These calculated values have been blurred a little, so none is exact

monoclinic HfO2, N_i–Sn_Hf pair
functional: approximate HSE06
E(+2/+1) - E_VBM: 1.79 eV

4H-SiC, B_Si–B_C pair
functional: approximate HSE06
pair binding energy (positive if bound) for (B_C–B_Si)⁻¹ from B_C⁰ + B_Si⁻¹: 0.82 eV